Approximate values: calculated results with some random noise added.

Q: What is the approximate HSE06 impurity segregation energy (interface minus bulk In0.5Ga0.5P) for Bi_P at the In0.5Al0.5P/In0.5Ga0.5P(001) interface (areal density 1.55 × 10¹⁴ cm⁻²)? A: about 0.03 eV.
Note that the approximate r²SCAN metastable (1+/0) charge transition level above the VBM for a pair made of As incorporated on the Ge sublattice and Si incorporated on the Ge sublattice in argutite (GeO2) is 3.18 eV.
Approximate HSE06 puts the pairing energy for neutral defects (positive = bound) for Ca on La's site next to a vacancy of O in rhombohedral LaAlO3 (R-3c) at 4.0 eV.
Entry for the Si0.75Ge0.25/Si(001) heterointerface (remark: the alloy is an ordered stand-in): approximate r²SCAN valence band offset Ev(Si0.75Ge0.25) − Ev(Si) = 0.10 eV.
Within the approximate r²SCAN approximation, the activation barrier for 3D migration (upper bound) for interstitial Zn diffusion in wurtzite BeO (+2 charge state) takes the value about 1.80 eV.
If you need the energy of segregation from the germanium interior to the interface for GaAs on Ge(110) with In incorporated on Ge sites at the interface (areal density 1.46 × 10¹⁴ cm⁻²), approximate r²SCAN gives about -0.1 eV.
The predicted work of separation per unit area for Fm-3m HoTe(100) on Cmcm CaTi2O4(001), using approximate r²SCAN+rVV10, is 1.07 J/m².
For reference, the approximate r²SCAN (2+/0) charge transition level above the VBM for a pair made of F incorporated on the O sublattice and F incorporated on the O sublattice in alpha-quartz O2Si is 2.46 eV.
The approximate r²SCAN+rVV10 with HSE06 band edges value of the conduction band offset Ec(top layer) − Ec(bottom layer) for monolayer WSSe stacked on monolayer WSe2 is about 1.04 eV.
Note that the approximate HSE06 pairing energy for F(O)^1- + F(O)^0 → (F(O)-F(O))^1- (positive = bound) for F on O's site next to F on O's site in cubic Y2O3 (Ia-3) is about -0.2 eV.
The predicted pairing energy for F(O)^1- + V(O)^0 → (F(O)-V(O))^1- (positive = bound) for a pair made of F incorporated on the O sublattice and an O-site vacancy in hafnon (HfO4Si) (remark: the host may rearrange around F_O(-1)), using approximate r²SCAN, is 0.14 eV.
Entry for Al0.4375Ga0.5625P/Al0.75Ga0.25P on GaP(110): approximate HSE06+SOC conduction band offset Ec(second layer) − Ec(first layer) = about -0.41 eV.
The approximate r²SCAN number for the energy of segregation from the silicon interior to the interface of an interfacial Be_Ge or Be_Si defect in the Si0.5Ge0.5/Si(111) heterostructure (areal density 0.65 × 10¹⁴ cm⁻²) (remark: the alloy is an ordered stand-in) is about -0.6 eV.
Approximate HSE06 (0/1-) charge transition level above the VBM for Ga incorporated on the Ti sublattice in rutile (O2Ti) (remark: sensitive to the host's soft mode): about 0.41 eV.
The predicted electron tunneling barrier for a-Hf0.9Al0.1O1.19N0.51 in contact with GaP (remark: a learned potential made the glass; this method failed its lab check), using approximate r²SCAN with hybrid band edges, is 1.17 eV.
Within approximate r²SCAN (VASP, unrelaxed), the electron injection barrier shift for gallium incorporated interstitially in an amorphous Ti0.50Ge0.50 film contacting Ge (site 1 of sample 1, with 3 titanium and 5 germanium neighbors) comes to about -0.03 eV.
The short answer is that the approximate r²SCAN (VASP, relaxed, force limit: 0.01, spin orbit: False) segregation energy E_seg from the bulk for Sb for Ge in the film (site 20, with 7 Ti, 1 Ge and 1 Si as neighbours) at a contact of amorphous Ti0.50(Si,Ge)0.50 on Si0.5Ge0.5, wide sample 6 is -0.4 eV.
